Surrogate-model predictions

formula; method; work of separation [J/m²]
Mg₂Ge(111) [Fm3̄m]/CdSe(0001)A [P6₃mc] interface; estimated r2SCAN+rVV10; 1.1
Ag₂SO₄(011) [Fddd]/CuInSe₂(110) [I4̄2d] interface; estimated r2SCAN+rVV10; 0.8
P-3m1 Sc2C(0001) on I41/amd Sn(110); estimated r2SCAN+rVV10; 2.5
TiGe₂(111) [Fddd]/Ta₃AlC₂(0001) [P6₃/mmc] interface; estimated r2SCAN+rVV10; 3.8